crystal; space group; case; functional; remark; result
γ′-Cu3Al (001)/rhombohedral Bi2Te3 (0001); -; -; ML-r²SCAN+rVV10 with HSE06 band edges; this method failed a lab check; n-type Schottky barrier height -0.76 eV
TlPa3O8; P-3m1, #164; (10-12) slab; ML-RPBE; -; HCOO adsorption energy (RPBE) -0.10 eV
RuIrGaAl; F-43m, #216; -; ML-r2SCAN meta-GGA; -; ΔEf -0.73 eV atom⁻¹
amorphous TiAlOx (Ti:Al = 80:20); -; -; ML-r²SCAN+rVV10; a learned potential made the glass; tensile modulus 131 GPa